Neural-network predictions for materials that may not exist:

| Compound | Space group | Functional | Magnetic moment per atom [Bohr magnetons per atom] |
|---|---|---|---|
| Pd2O(TeO4) | P222 | ML-r2SCAN+rVV10 | 0.000 |
| EuRhVO6 | Cmcm | ML-r2SCAN meta-GGA | 0.596 |